Surrogate-model predictions

- baddeleyite-type HfO₂, nearest-neighbor Ni_{Hf}–Nb_{Hf} pair: ML-estimated HSE pair binding energy (Nb_{Hf}⁺ + Ni_{Hf}⁻ → (Nb_{Hf}-Ni_{Hf})⁰, energy released on pairing) 0.39 eV
- MgO (Fm-3m), Ca on Mg's site next to interstitial Mn: surrogate HSE pair binding energy (Ca_{Mg}⁰ + Mnᵢ³⁺ → (Ca_{Mg}-Mnᵢ)³⁺, energy released on pairing) 0.1 eV
- wurtzite GaN, nearest-neighbor Clᵢ–Ca_{Ga} pair: ML-HSE pair binding energy (Ca_{Ga}⁰ + Clᵢ⁺ → (Ca_{Ga}-Clᵢ)⁺, energy released on pairing) 0.8 eV
- alpha-quartz SiO₂ (P3₂21), nearest-neighbor Crᵢ–F_{O} pair: ML-estimated HSE pair binding energy (F_{O}⁰ + Crᵢ⁰ → (F_{O}-Crᵢ)⁰, energy released on pairing) 2.1 eV
- CuAu-I ordered InGaAs₂, nearest-neighbor Zr_{Ga}–Be_{Ga} pair, chemically ordered alloy: ML-estimated HSE pair binding energy (Be_{Ga}⁻ + Zr_{Ga}⁺ → (Be_{Ga}-Zr_{Ga})⁰, energy released on pairing) 0.3 eV
- zinc-blende GaAs (F-43m), Cu on Ga's site next to P on Ga's site: surrogate HSE pair binding energy (Cu_{Ga}²⁻ + P_{Ga}²⁺ → (Cu_{Ga}-P_{Ga})⁰, energy released on pairing) 1.21 eV
- rhombohedral LaAlO3 (R-3c), Ga on La's site next to In on La's site: ML-predicted HSE pair binding energy (Ga_{La}⁰ + In_{La}⁰ → (Ga_{La}-In_{La})⁰, energy released on pairing) 0.18 eV
- molybdenite (MoS₂) (P6₃/mmc), nearest-neighbor Fᵢ–Ta_{Mo} pair: surrogate HSE pair binding energy (Ta_{Mo}⁻ + Fᵢ⁻ + h⁺ → (Ta_{Mo}-Fᵢ)⁻, energy released on pairing) 0.05 eV
- beta-Ga₂O₃, nearest-neighbor Kᵢ–C_{O} pair: ML-estimated HSE pair binding energy (Fermi level at the host's own trapped hole's level, energy released on pairing) -1.71 eV
- rutile SnO₂ (P4₂/mnm), nearest-neighbor Hᵢ–Cᵢ pair: estimated HSE pair binding energy (Cᵢ⁰ + Hᵢ⁺ → (Cᵢ-Hᵢ)⁺, energy released on pairing) 1.07 eV
- diamond-cubic Ge (Fd-3m), Te on Ge's site next to interstitial Fe: ML-predicted HSE pair binding energy (Te_{Ge}²⁺ + Feᵢ⁰ + e⁻ → (Te_{Ge}-Feᵢ)⁺, energy released on pairing) 0.17 eV
- c-BAs, nearest-neighbor Mnᵢ–Si_{As} pair: ML-predicted HSE pair binding energy (EF at the CBM, energy released on pairing) 0.24 eV
- wurtzite ZnO, nearest-neighbor N_{O}–Ge_{Zn} pair: ML-HSE pair binding energy (Ge_{Zn}²⁺ + N_{O}⁻ → (Ge_{Zn}-N_{O})⁺, energy released on pairing) 1.9 eV
- zinc-blende InP (F4̄3m), nearest-neighbor Feᵢ–As_{In} pair: ML-HSE pair binding energy (As_{In}⁰ + Feᵢ⁰ → (As_{In}-Feᵢ)⁰, energy released on pairing) 0.58 eV
- β-SiC, nearest-neighbor Mnᵢ–S_{C} pair: ML-predicted HSE pair binding energy (S_{C}²⁺ + Mnᵢ⁰ + e⁻ → (S_{C}-Mnᵢ)⁺, energy released on pairing) 0.25 eV
- theta-Al₂O₃, nearest-neighbor Si_{Al}–S_{O} pair: ML-predicted HSE pair binding energy (S_{O}⁰ + Si_{Al}⁻ → (S_{O}-Si_{Al})⁻, energy released on pairing) 0.75 eV
- monoclinic InGaZnO₄ (P2/m), nearest-neighbor Sn_{Zn}–Lu_{In} pair, chemically ordered alloy: ML-predicted HSE pair binding energy (Lu_{In}⁰ + Sn_{Zn}²⁺ → (Lu_{In}-Sn_{Zn})²⁺, energy released on pairing) 0.05 eV
- diamond (C), nearest-neighbor Cuᵢ–Bi_{C} pair: ML-estimated HSE pair binding energy (Bi_{C}⁻ + Cuᵢ⁰ → (Bi_{C}-Cuᵢ)⁻, energy released on pairing) 1.33 eV
- h-BN (P6₃/mmc), nearest-neighbor S_{N}–F_{N} pair: ML-HSE pair binding energy (F_{N}⁰ + S_{N}⁰ → (F_{N}-S_{N})⁰, energy released on pairing) 1.59 eV
- cubic AlAs, nearest-neighbor Liᵢ–Te_{As} pair: ML-predicted HSE pair binding energy (Te_{As}⁺ + Liᵢ⁺ → (Te_{As}-Liᵢ)²⁺, energy released on pairing) -0.38 eV
- 2H-AlN, nearest-neighbor Vac_{N}–Ta_{Al} pair: estimated HSE pair binding energy (Ta_{Al}⁺ + Vac_{N}⁰ → (Ta_{Al}-Vac_{N})⁺, energy released on pairing) 2.38 eV
- monoclinic HfZrO₄ (Pc), nearest-neighbor Naᵢ–Sc_{Zr} pair, chemically ordered alloy: ML-HSE pair binding energy (Sc_{Zr}⁰ + Naᵢ⁺ → (Sc_{Zr}-Naᵢ)⁺, energy released on pairing) 0.22 eV
- Si2N2O (Cmc21), Cl on O's site next to Te on O's site: surrogate HSE pair binding energy (Cl_{O}⁺ + Te_{O}⁺ → (Cl_{O}-Te_{O})²⁺, energy released on pairing) -0.22 eV
- cubic Sc₂O₃, nearest-neighbor Si_{O}–Cu_{Sc} pair: ML-predicted HSE pair binding energy (Cu_{Sc}⁻ + Si_{O}⁶⁺ → (Cu_{Sc}-Si_{O})⁵⁺, energy released on pairing) 3.2 eV